LaZrHg(20-21) surface (P-62m, no. 189) by ML-DFT-r2SCAN → γ_surf 1.05 J/m²
TiCa(100) surface (P4/mmm, no. 123) by ML-DFT-r2SCAN → work function φ 2.77 eV
Au (111) contact to single-layer SnS2 by ML-r2SCAN+rVV10 with HSE06 band edges (remark: this method failed a lab check) → barrier height ΦBn 0.17 eV
HfGa3 deposited on Ga2AsP (001) by ML-DFT-r2SCAN → interface energy E_int 0.87 J/m²
Tb3ONS2 (C2/m, no. 12), substitutional F on the S site, in the growth environment that most promotes this defect by ML-r2SCAN with HSE06 band edges (remark: further charges may be stable) → formation energy ΔEf with the Fermi level at the center of the bandgap -0.09 eV
YCu2Si(100) surface (Pmma, no. 51) by ML-DFT-r2SCAN → γ_surf 1.48 J/m²
TaNbTiMo (F-43m, no. 216) by ML-DFT-r2SCAN → predicted band-gap energy 0.00 eV
Li2HoLaS4(31-1) surface (P2/m, no. 10) by ML-DFT-r2SCAN (remark: 4f levels left out) → ionization energy 5.36 eV